ML-DFT-r2SCAN gives neutral V_Bi in Zr2CBi2 (R-3m, rhombohedral) (Bi-rich conditions) a defect formation energy of 1.02 eV. ML-DFT-r2SCAN predicts that a neutral Zr vacancy in Zr3Ge (P42/n) (Zr-rich) has a defect formation energy of 2.81 eV. ML-DFT-r2SCAN predicts that neutral V_O in SrIrTeO6 (P312, trigonal) (O-rich conditions) has a defect formation energy of 2.87 eV. ML-DFT-r2SCAN predicts that neutral V_N in BWN2 (Pnma, orthorhombic) (N-rich conditions) has a defect formation energy of 2.96 eV. ML-r²SCAN+rVV10 predicts that a neutral Mg vacancy in Rh2MgGe2Sb (P63/mmc) (Mg-rich) has a defect formation energy of 1.74 eV. ML-r²SCAN+rVV10 gives neutral V_Se in SnSe2 (I4/mcm, tetragonal) (Se-rich conditions) a defect formation energy of 0.76 eV. ML-DFT-r2SCAN predicts that neutral V_Y in Y3ScO6 (R-3, rhombohedral) (Y-rich conditions) has a defect formation energy of 14.07 eV. ML-r²SCAN+rVV10 predicts that neutral v_O in BaZrV2O8 (C2/m, monoclinic) (O-rich conditions) has a defect formation energy of 5.17 eV. ML-DFT-r2SCAN gives neutral V_Mo in monoclinic Gd2MoO6 (Mo-rich conditions) a defect formation energy of 12.21 eV. ML-DFT-r2SCAN predicts that a neutral Sb vacancy in SiNi21Sb18 (Pnma) (Sb-rich) has a defect formation energy of 1.41 eV. ML-r²SCAN+rVV10 predicts that neutral V_U in UNBr (P4/nmm, tetragonal) (U-rich conditions) has a defect formation energy of 5.43 eV. ML-DFT-r2SCAN predicts that neutral V_Ga in InGa3P4 (P-43m, cubic) (Ga-rich conditions) has a defect formation energy of 4.69 eV. ML-r²SCAN+U predicts that a neutral W vacancy in NaLaFeWO6 (P21) (W-rich) has a defect formation energy of 6.07 eV. ML-r²SCAN+rVV10 predicts that neutral V_Gd in Gd7RuI12 (R-3, rhombohedral) (Gd-rich conditions) has a defect formation energy of 1.27 eV. ML-DFT-r2SCAN gives neutral V_O in Li6ZnO4 (P4_2/nmc, tetragonal) (O-rich conditions) a defect formation energy of 5.71 eV. ML-DFT-r2SCAN gives neutral V_Mg in MgPt5As3 (Cmcm, orthorhombic) (Mg-rich conditions) a defect formation energy of 2.03 eV. ML-DFT-r2SCAN predicts that neutral V_Ca in BaCa2O3 (P6_3/mmc, hexagonal) (Ca-rich conditions) has a defect formation energy of 7.85 eV. ML-DFT-r2SCAN predicts that neutral V_Gd in Gd3ScO6 (R-3, rhombohedral) (Gd-rich conditions) has a defect formation energy of 13.52 eV. ML-DFT-r2SCAN predicts that neutral V_Na in NaNi4(BO3)3 (P2/c, monoclinic) (Na-rich conditions) has a defect formation energy of 3.72 eV. ML-DFT-r2SCAN predicts that neutral V_Sb in Ra3Sb2O8 (R-3m, rhombohedral) (Sb-rich conditions) has a defect formation energy of 8.43 eV. ML-DFT-r2SCAN gives a neutral O vacancy in KNaGdNbO5 (P2) (O-rich) a defect formation energy of 6.11 eV. ML-r²SCAN+rVV10 predicts that neutral V_Co in CoSi3P3 (Cm, monoclinic) (Co-rich conditions) has a defect formation energy of 3.65 eV. ML-DFT-r2SCAN gives a neutral Mo vacancy in MoCoGe (I4/mmm) (Mo-rich) a defect formation energy of 1.27 eV. ML-r²SCAN+rVV10 gives neutral V_Se in Cs2MgSe2 (P2_1/c, monoclinic) (Se-rich conditions) a defect formation energy of 4.28 eV. ML-DFT-r2SCAN predicts that neutral V_Ce in K2CeTeO6 (Fm-3m, cubic) (Ce-rich conditions) has a defect formation energy of 15.32 eV. ML-DFT-r2SCAN predicts that neutral V_H in Sr3IrAsH5 (P-6, hexagonal) (H-rich conditions) has a defect formation energy of 0.98 eV. ML-DFT-r2SCAN predicts that neutral V_Ti in Ti2GaC (P6_3/mmc, hexagonal) (Ti-rich conditions) has a defect formation energy of 5.59 eV. ML-DFT-r2SCAN gives neutral V_O in β-NaFeO2 (O-rich conditions) a defect formation energy of 4.37 eV. ML-DFT-r2SCAN gives neutral V_B in YB4 (P4/mbm, tetragonal) (B-rich conditions) a defect formation energy of 2.84 eV. ML-DFT-r2SCAN predicts that neutral V_O in CuCdTaO6 (P-42_1m, tetragonal) (O-rich conditions) has a defect formation energy of 0.18 eV. ML-DFT-r2SCAN predicts that neutral V_Be in TiBe2Si2 (I4/mmm, tetragonal) (Be-rich conditions) has a defect formation energy of -0.04 eV. ML-DFT-r2SCAN predicts that neutral V_Mn in Mg2MnIr5B2 (P4/mbm, tetragonal) (Mn-rich conditions) has a defect formation energy of 2.56 eV.